Crystal & Space group & Method & Plasmonic quality −ε1/ε2 at 633 nm \\
\hline
SrAu2CuGa & I-4m2, no. 119 & ML-r2SCAN meta-GGA & 0.9 \\